Approximate values: calculated results with some random noise added.

For a system consisting of migration of the zinc interstitial in hexagonal silicon nitride (Si₃N₄) (P6₃/m, no. 176, β-phase, charge state +2) (remark: The lowest form's or the saddle's largest moves, in the smaller cell and then in HSE06, add up to over 0.8 Å, so HSE06's value is less sure), the approximate DFT (r2SCAN) migration barrier height along [0 0 1] is about 0.1 eV.
The metastable (3-/2-) charge transition level below the CBM obtained with approximate hybrid DFT (HSE06) for a Ca_{Hf}-Ca_{Hf} pair in baddeleyite-type hafnium oxide (remark: the host may rearrange around Ca_Hf–Ca_Hf(-2)) is about 3.00 eV.
Applied to migration of the chlorine interstitial in cubic cadmium telluride (CdTe) (F4̄3m, no. 216, zinc-blende, charge state -1), approximate DFT (r2SCAN) gives the migration barrier for 3D percolation as about 0.70 eV.
The value we adopt for the approximate r2SCAN with HSE06 band edges Schottky barrier Φp of a Cr/N-terminated diamond(110) Schottky contact (remark: this method failed its lab check) is about 2.99 eV.
According to approximate hybrid DFT (HSE06), the highest transition-state energy among solute hops for diffusion of selenium-site nitrogen via selenium vacancies in cubic zinc selenide (ZnSe) (F4̄3m, no. 216, zinc-blende, charge state +1) equals 3.6 eV.
What does approximate DFT (r2SCAN) give for the migration energy in the (0 0 1) plane of migration of the argon interstitial in trigonal lanthanum oxide (La₂O₃) (P3̄m1, no. 164, hexagonal, charge state 0)? about 0.72 eV.
Modelling P migration by the vacancy mechanism in Si3N4 (P63/m, β-phase, on N's site, paired with a vacancy of N, charge +1) (remark: At the highest saddle the closed shell isn't the lowest electronic state) with approximate DFT (r2SCAN), one finds that the three-dimensional diffusion barrier (upper limit) is about 5.34 eV.
For the Nb(100)/h-BN monolayer junction, the unrelaxed interfacial cleavage energy expected from approximate r2SCAN+rVV10 is about 0.89 J/m2.
The approximate hybrid DFT (HSE06) result for the (1+/2+) charge transition level above the VBM of Li on Be's site next to a vacancy of Be in wurtzite BeO (P63mc) (remark: Li_Be–v_Be(+2) can rearrange into a lower defect; the host may rearrange around Li_Be–v_Be(+2); Li_Be–v_Be(+1) can rearrange into a lower defect; Li_Be–v_Be can rearrange into a lower defect) is about -0.26 eV.
Approximate r2SCAN+rVV10 predicts the work of separation (WoS) for orthorhombic InGaN₂(100) [wurtzite (11-20)] grown on orthorhombic Sr₃P₄(110) to be about 1.6 J/m2.
In the case of TeO2 on HfNBr (remark: this method failed a lab check: barrier for holes), the Ev(HfNBr) - Ev(TeO₂) from approximate r2SCAN+rVV10 with HSE06 band edges is about -0.4 eV.
When Si₀.₅Ge₀.₅ on (110) Si with Sb substitution for either Ge or Si at the interface (0.6×10¹⁴ cm⁻²) (remark: the alloy is an ordered stand-in) is treated with approximate DFT (r2SCAN), the ΔE_seg (Si₀.₅Ge₀.₅ bulk → interface) is about 0.0 eV.
Within approximate hybrid DFT (HSE06), the metastable (2-/1-) charge transition level above the VBM for an Al_{Hf}-La_{Hf} pair in monoclinic HZO (HfZrO₄) (Pc, no. 7, ordered alloy phase) comes to about 2.0 eV.
The approximate r2SCAN+rVV10 with HSE06 band edges functional places the Schottky barrier Φp for a β-Co(111)/tetragonal SrHBr(001) Schottky contact (remark: this method failed a lab check: a barrier's change between two metals on one substrate) at about 2.86 eV.
Going by approximate r2SCAN with HSE06 band edges, the Schottky barrier Φp for an Au₂Bi/4H-SiC(0001) Schottky contact (remark: this method failed its lab check) should be about 1.74 eV.
Applied to Bi₂Se₃/SnS bilayer (remark: unreliable, as it has next to no gap), approximate r2SCAN+rVV10 with HSE06 band edges gives the Ec(Bi₂Se₃) - Ec(SnS) as -1.52 eV.
Method: approximate r2SCAN (Ansatz, on a learned potential's structure, mesh ang: 32); property: E_seg per defect; structure: Ru (101̄5) GB with C_i (site 3) + O_Ru (tight site); value: about -1.52 eV.
